Rough figures, taken from calculations and perturbed at random

With approximate HSE06, we obtain for substitutional C on the Si site adjacent to an interstitial F atom in α-quartz SiO2 (remark: some electrons of C_Si–F_i(-3) may be the host's own; C_Si–F_i(-3) may not be converged; C_Si–F_i can rearrange into a lower defect; some electrons of C_Si(-2) may be the host's own; the host may rearrange around C_Si(-2); F_i can rearrange into a lower defect) a binding energy (positive if they attract) (C_Si(-2) + F_i(-1) → C_Si–F_i(-3)) of -0.39 eV. With approximate HSE06, we obtain for N on C's site next to P on C's site in diamond (C) a Fermi-level-dependent binding energy at the valence band's top of -0.82 eV.